Read every value below as a machine-learned estimate of what the stated method would give, not as a calculation or measurement. Some random noise has been added.

When the nearest-neighbour configuration of Ni substituting for Ge and H at an interstitial site in Ge (remark: all defects neutral) is treated with estimated HSE06, the binding energy is 1.7 eV.
The estimated r2SCAN functional places the best-site segregation energy for one vanadium atom in an interstitial position where AuAl2 meets Si(001) (remark: an idealized interface) at about -2.0 eV.
For the Ti-on-In substitution and the Pt-on-In substitution side by side in InGaZnO4 (remark: all defects neutral), we find the estimated HSE06 defect-pair binding energy to be 0.1 eV.
Question: For the Pt(111)/WO3(010) (monoclinic tungsten trioxide structure) interface with Ti at 5.4 atoms per nm² (remark: not checked against measurements), what is the interfacial work of separation in estimated r2SCAN? Answer: 1.61 J/m².
In the estimated HSE06 description of a complex of substitutional Ga on the Ge site and the Pd_i defect at nearest-neighbour separation in Ge, the defect-pair binding energy (all species neutral, positive for attraction) is 0.6 eV.
